Surrogate-model predictions

When B on the Hf site next to C replacing an O atom in monoclinic HfO2 [P21/c] is calculated with ML-predicted HSE06 (remark: shallow levels aren't counted), the +5/+3 level relative to the VBM is 2.02 eV.